C(0001) (P6_3/mmc) on TeO2(101) (P4_12_12), fit 2 was studied in ML-r²SCAN+rVV10 with HSE06 band edges (remark: this method failed a lab check), where its electron barrier equals 1.56 eV.

Within ML-DD-RSH-CAM, a V_Sb center in Nb2Sb4O11 (P-1) (remark: further charges may be stable) is found to have a transition level above valence band (+1/0) of 1.39 eV.

Within ML-r2SCAN, Sc4TiZn (Cmmm) is found to have a formation energy of -0.06 eV/atom.

Within ML-r²SCAN with HSE06's shift, amorphous Si72Al23Ca5 oxynitride with 31% N (remark: a learned potential made the glass; this method failed a lab check) is found to have an estimated Tauc gap of 5.56 eV.

Within ML-HSE06, the (010) surface of Cs2PdSb2 (Cmcm) (from the bulk band edges) is found to have an ionization potential of 2.59 eV.

Within ML-r2SCAN, Ir6ZnGa8 (R-3) is found to have a shear modulus of 55 GPa.

The (20-21) surface of In10Ni2AgRh (P-3m1) was studied in ML-r2SCAN, where its surface energy equals 0.78 J/m2.

melt-quenched amorphous hafnium silicon barium oxynitride (Hf0.55Si0.27Ba0.18O1.149N0.447) was studied in ML-r²SCAN+rVV10 (remark: a learned potential made the glass), where its density equals 6.97 g/cm³.

the Zn4MnTe5(101) surface (Cm) was studied in ML-r²SCAN+rVV10, where its surface energy equals 0.44 J/m2.

ZrAl3(101) (I4/mmm) on Mg4Nb2O9(0001) (P-3c1) was studied in ML-r²SCAN+rVV10 with HSE06 band edges (remark: this method failed a lab check), where its electron barrier equals 0.84 eV.

A Sb_Ge center in Ge3N4 (germanium(IV) nitride) (Fd-3m) was studied in ML-r²SCAN with HSE06 band edges (remark: further charges may be stable), where its transition level above valence band (+1/0) equals 3.41 eV.

A N_Se center in La3CuSnSe7 (P6_3) was studied in ML-HSE06 (remark: further charges may be stable), where its transition level above valence band (0/-1) equals 0.44 eV.

an AlP(111)A (F-43m)/Te2O5(001) (P2_1) stack, fit 2 was studied in ML-r²SCAN+rVV10 with HSE06 band edges, where its valence offset (film less substrate) equals 1.74 eV.

Within ML-r²SCAN+rVV10 with HSE06 band edges, Pd(001) deposited on β-silicon nitride-type Si3N4(0001) is found to have an electron barrier of 4.20 eV.

Within ML-r²SCAN+rVV10, the Na3La2PuTe6(20-1) surface (C2/m) (from the bulk band edges) is found to have an ionization potential of 4.35 eV.

A neutral O vacancy in Ca3SiO5 (R3m) (O-rich) was studied in ML-r2SCAN, where its formation energy equals 6.04 eV.